Estimates for ideal, clean interfaces

## WC (10-11) deposited on Cr2AlC (0001)
ML-r²SCAN+rVV10 results
work per unit area to separate the interface into two free surfaces: 5.2 J m-2

## Cmcm YGe3(021) on Im-3m Cr(110)
ML-r²SCAN+rVV10 results
work per unit area to separate the interface into two free surfaces: 2.8 J m-2

## Ca (111) deposited on Co2FeAl (100)
ML-r²SCAN+rVV10 results
work per unit area to separate the interface into two free surfaces: 2.6 J m-2

## ThTe (110) deposited on MnPt (001)
ML-r²SCAN+rVV10 results
work per unit area to separate the interface into two free surfaces: 2.9 J m-2